Machine-learning estimates, not calculations

hexagonal La2O3, nearest-neighbour pair of one Na atom in an interstitial position and a single S atom replacing O by ML-estimated HSE06 (remark: shallow levels aren't counted) -> transition level above valence band (+7/+5) 1 eV
hafnon (HfSiO4), substitutional Na on the Hf site paired with Zn at a site normally held by Si at nearest-neighbour distance by ML-estimated HSE06 (remark: shallow levels aren't counted) -> thermodynamic -4/-5 level above the valence band 3.05 eV
wurtzite AlN [P63mc], Ca on Al's site next to Lu on Al's site by surrogate HSE06 (remark: shallow levels aren't counted) -> 0/-1 level relative to the VBM 1.1 eV
HfZrO4 [Pc], La_Hf-Ta_Zr complex, an ordered alloy by ML-predicted HSE06 (remark: shallow levels aren't counted) -> transition level above valence band (+2/+1) 0.47 eV